Learned estimates of DFT results for materials that may not exist (not simulated directly)

| Compound | Method | Energy per unit interface area [J m⁻²] |
|---|---|---|
| Zr5Si3/3C-SiC(110) | ML-r2SCAN | 2.1 |
| CaAl2/InAs(110) | ML-r2SCAN | -0.3 |
| TaSi2/CdSe(10-10) | ML-r2SCAN | 1.6 |
| LaSi/CdTe(001) | ML-r2SCAN | -0.8 |